Machine-learning estimates, not calculations

{"formula": "Fd-3m SrPd2(100) on Pm-3m ScPt(111)", "xc": "ML-predicted r2SCAN+rVV10", "W_sep [J m⁻²]": 2.45}
{"formula": "cubic SrMg(100)/tetragonal Sr2Nb5O9(001) interface", "xc": "ML-predicted r2SCAN+rVV10", "W_sep [J m⁻²]": 2.4}